# Machine-learning estimates for real and hypothetical materials (not calculations)

Ca4ZnCoW2N8 [I-42m], 300 K | ML-r²SCAN | lattice thermal diffusivity 1.69 mm²/s
Ni2VO3(PO4) [Cm], at 300 K | ML-r2SCAN+U | lattice thermal diffusivity 1.41 mm²/s
magnesium manganese indium oxide (MgMnInO4) [P4122], 300 K | ML-r2SCAN+U | lattice thermal diffusivity 4.6 mm²/s
YIr(BO3)2 [R-3], 300 K | ML-r²SCAN | lattice thermal diffusivity 5.1 mm²/s